Machine-learning estimates, not calculations

At the ML-predicted HSE06 level, W on Ga's site next to Zr on Ga's site in β-Ga2O3 (remark: shallow levels aren't counted) shows a E(+2/+1) − E_VBM of 3.17 eV.